Estimates, from a fitted model

Columns: ML-estimated energy gap [eV]; ML-estimated ΔH_f [eV atom⁻¹]; ML-estimated highest optical mode frequency [THz]; ML-estimated Debye temperature [kelvins]; ML-estimated average atomic volume [Å³]
La0.96Ni0.4Fe0.6O3: 1.3, -2.7, 19, 410, 11.77
LiNdSiS4: 3.5, -1.6, 17, 310, 21.3
In2Dy3Se7I: 1.7, -1.5, 6.8, 190, 26.9
FeTe6Br3: 1.0, -0.27, 7.0, 150, 31.5
Sn0.99Ge0.01Se: 0.9, -0.45, 5.2, 190, 26.7
YPSe1.94Si0.06O8 (space group Aem2): 5.4, -2.1, 32, 380, 13.41
Y8Ru2Rh2Se8O11: 0.57, -2.4, 19, 300, 16.71
AsSiPt: 0.78, -0.52, 14, 370, 16.80